Estimates, from a fitted model

compound | ML-estimated bulk modulus K [GPa]
Lu2ZnS4: 77
ordered HfSn0.5Ge0.5: 130
NaSb2F7: 22.0
Cr2Cu0.23Mg0.77O4: 176
GdCo0.95Fe0.05O2.968: 179
Ni2Mo3Sn: 218
PNbCr2S8: 34.1
Ru1.99Mn0.01B3: 318
Ni2Mo3P0.8N0.2: 301
SrBaAsF: 40.2
ordered Rb0.5Na0.5NO3: 21.1
Ag0.99S0.01: 103
TbS2 (terbium disulfide): 89
Pt5AuAs: 226
CrAg0.8Li0.2Se2: 64
CsO3 (cesium ozonide): 15.9
Sm1.66Tb0.34SeO2: 106
CsSe2Cl5: 10.6
Mg3Ga2Si3O12: 163
tetragonal Ni3P0.5S0.5 (space group I-4, #82): 177
YCoGe3: 102
InOs: 180
Mn1.7Al0.3: 110
Tb2Zr2O7: 170